1. Ti3PtN (I4/mcm), (111) surface: an ML model of the study of adsorption in HSE06+D4 (starting from r2SCAN's structures) adsorption energy of O by HSE06+D4 -3.17 eV
2. Fe2GaSc4 (Fd-3m), (100) surface: ML-RPBE adsorption energy of O by RPBE -2.98 eV
3. RuVP (P42/mmc), (112) surface: an ML model of the study of adsorption in HSE06+D4 (starting from r2SCAN's structures) adsorption energy of H2O by HSE06+D4 -1.06 eV
4. tetragonal Zr₂Ni₂Sb (zirconium nickel antimonide) (P4/mbm), (211) surface: ML-r2SCAN adsorption energy of O by r2SCAN -2.42 eV
5. monoclinic MnGaPo₂(012) surface (P2₁/m): ML-RPBE adsorption energy of O by RPBE 0.52 eV
6. cubic Sc₆ZnGaC₂ (scandium zinc gallium carbide) (Fm3̄m), (331) surface: an ML model of the study of adsorption in HSE06+D4 (starting from r2SCAN's structures) adsorption energy of CO by HSE06+D4 -3.17 eV
7. tetragonal Pr₂FeAlSi₂ (praseodymium iron aluminum silicide) (P4̄m2), (001) surface: an ML model of the study of adsorption in HSE06 (starting from r2SCAN's structures) adsorption energy of H by HSE06 -0.21 eV
8. monoclinic SiNi₈BAu₂(201̄) surface (C2/c): ML-RPBE adsorption energy of C by RPBE 2.25 eV